Estimates, from a fitted model

# ML-estimated E_g [eV]; ML-estimated highest zone-centre phonon frequency [cm-1]
Bi2MgSe4 0.59, 210
Ba2Sb2O7 3.83, 760
Sr2Pr0.25Nd0.75NbO6 3.94, 760
Cs3Sb2Br5.62I3.38 2.25, 200
Al2AsP 2.17, 440
GaSb0.3P0.7 1.71, 360
Y0.1Al0.9N 5.06, 840
MnCuC3N3 (space group Fm-3m) 2.95, 2100